Machine-learning estimates, not calculations

According to ML-predicted hybrid DFT (HSE06), the Oᵢ–Pd_C complex in 4H-SiC (space group P6₃mc, No. 186) has a binding energy (positive if they attract) (Fermi level at the valence band's top) of 1.06 eV.
According to surrogate hybrid DFT (HSE06), the Coᵢ–Mn_Ga complex in wurtzite GaN (space group P6₃mc, No. 186) (remark: shallow levels aren't counted) has a transition level above valence band (+2/+1) of 0.98 eV.
According to ML-predicted hybrid DFT (HSE06), the Crᵢ–Sn_Si complex in alpha-quartz SiO₂ has a binding energy (positive if they attract) (Sn_Si(-1) + Cr_i(-1) → Sn_Si–Cr_i(-2)) of 0.92 eV.
At the ML-estimated DFT (r2SCAN) level, migration of the manganese interstitial in tetragonal HfSiO₄ (space group I4₁/amd, No. 141) (zircon-type, charge state 0) shows a migration barrier of 0.59 eV.
At the ML-estimated hybrid DFT (HSE06) level, the Sb_Ge–Mg_Ge complex in Ge-I shows a binding energy (positive if they attract) (Fermi level at the conduction band's bottom) of 0.81 eV.
According to ML-estimated hybrid DFT (HSE06), Sr on Zr's site next to Ta on Hf's site in HfZrO4 (space group Pc) (an ordered alloy) has a binding energy (positive if they attract) (Sr_Zr(-2) + Ta_Hf(0) → Sr_Zr–Ta_Hf(-2)) of 0.19 eV.
At the ML-predicted hybrid DFT (HSE06) level, the Oᵢ–Crᵢ complex in m-HfO₂ shows a binding energy (positive if they attract) (Cr_i(-1) + O_i(-2) → Cr_i–O_i(-3)) of -0.03 eV.
At the estimated hybrid DFT (HSE06) level, the Ti_Al–Si_O complex in θ-Al₂O₃ (space group C2/m, No. 12) shows a binding energy (positive if they attract) (Si_O(+4) + Ti_Al(+1) → Si_O–Ti_Al(+5)) of -1.48 eV.
According to ML-predicted hybrid DFT (HSE06), Nb on W's site next to Nb on W's site in 2H-WS2 (space group P63/mmc) has a binding energy (positive if they attract) (Nb_W(-1) + Nb_W(-1) → Nb_W–Nb_W(-2)) of -0.63 eV.
According to estimated hybrid DFT (HSE06), K on In's site next to a vacancy of In in zinc-blende InP (space group F-43m) (remark: shallow levels aren't counted) has a transition level above valence band (-1/-2) of 0.94 eV.
According to ML-predicted hybrid DFT (HSE06), the Kᵢ–Si_Al complex in wurtzite AlN (space group P6₃mc, No. 186) (remark: shallow levels aren't counted) has a transition level above valence band (+2/0) of 4.54 eV.
At the surrogate hybrid DFT (HSE06) level, the Crᵢ–S_O complex in monoclinic Ga₂O₃ shows a binding energy (positive if they attract) (S_O(+4) + Cr_i(+2) → S_O–Cr_i(+6)) of -1.74 eV.
According to ML-hybrid DFT (HSE06), the Mnᵢ–Liᵢ complex in diamond (C) has a binding energy (positive if they attract) (Li_i(+1) + Mn_i(+2) → Li_i–Mn_i(+3)) of -1 eV.
According to ML-hybrid DFT (HSE06), the Te_O–Ta_In complex in monoclinic InGaZnO₄ (indium gallium zinc oxide) (space group P2/m, No. 10) (ordered alloy) (remark: shallow levels aren't counted) has a transition level above valence band (+6/+4) of 0.07 eV.
According to estimated DFT (r2SCAN), Br migration by the interstitial mechanism in SnO2 (space group P42/mnm) (rutile, charge -1) has a migration barrier of 0.39 eV.
According to surrogate hybrid DFT (HSE06), interstitial Li next to interstitial Si in diamond cubic Si (space group Fd-3m) (remark: shallow levels aren't counted) has a transition level above valence band (0/-1) of 0.88 eV.